TiSi2(010) [Cmcm]/GaN(11-20) [P63mc] / ML-r2SCAN+rVV10 with HSE06 band edges (remark: this method failed a lab check) / n-type SBH 0.77 eV
Ni3B(010) [Pnma]/MoSe2(0001) [P63/mmc] / ML-r2SCAN+rVV10 with HSE06 band edges (remark: this method failed a lab check) / n-type SBH 0.56 eV
FeNi3(110) [Pm-3m]/ScPtSb(100) [F-43m] / ML-r2SCAN+rVV10 with HSE06 band edges (remark: this method failed a lab check) / n-type SBH 0.88 eV
Nb3Au(100) [Pm-3n]/Ca3Ti2O7(100) [Cmc21] / ML-r2SCAN+rVV10 with HSE06 band edges (remark: this method failed a lab check) / n-type SBH 0.24 eV
Dy(10-11) [P63/mmc]/ZnSnO3(11-20) [R3c] / ML-r2SCAN+rVV10 with HSE06 band edges (remark: this method failed a lab check; 4f levels left out) / n-type SBH -0.46 eV
TiB2(10-12) [P6/mmm]/SrMoO4(001) [I41/a] / ML-r2SCAN+rVV10 with HSE06 band edges (remark: this method failed a lab check) / n-type SBH 0.63 eV
Fm-3m Co2MnSi(110) on P2/c InNbO4(110) / ML-r2SCAN+rVV10 with HSE06 band edges (remark: this method failed a lab check) / n-type SBH 1.28 eV
TaAs(001) [I41md]/MgTe2O5(010) [Pbcn] / ML-r2SCAN+rVV10 with HSE06 band edges (remark: this method failed a lab check) / n-type SBH 1.89 eV
Fm-3m Co2FeAl(100) on F-43m GaSb(110), fit 3 / ML-r2SCAN+rVV10 with HSE06 band edges (remark: this method failed a lab check) / n-type SBH 0.46 eV
Tc(10-10) [P63/mmc]/MgS(100) [Fm-3m] / ML-r2SCAN+rVV10 with HSE06 band edges (remark: this method failed a lab check) / n-type SBH 0.87 eV
Ag(111) [Fm-3m]/YF3(010) [Pnma] / ML-r2SCAN+rVV10 with HSE06 band edges (remark: this method failed a lab check) / n-type SBH 3.58 eV
ZrH2(101) [I4/mmm]/KrF2(101) [I4/mmm] / ML-r2SCAN+rVV10 with HSE06 band edges (remark: this method failed a lab check) / n-type SBH 0.81 eV
FeCo(110) [Pm-3m]/ZnSe2(100) [Pa-3] / ML-r2SCAN+rVV10 with HSE06 band edges (remark: this method failed a lab check) / n-type SBH 1.42 eV
P4/mmm TiAl(101) on P41212 SiO2(101) / ML-r2SCAN+rVV10 with HSE06 band edges (remark: this method failed a lab check) / n-type SBH 2.38 eV
Be(0001) [P63/mmc]/ZnF2(100) [P42/mnm] / ML-r2SCAN+rVV10 with HSE06 band edges (remark: this method failed a lab check) / n-type SBH 1.22 eV
P42/mnm MoO2(001) on Pm-3m BaSnO3(100) / ML-r2SCAN+rVV10 with HSE06 band edges (remark: this method failed a lab check) / n-type SBH -0.40 eV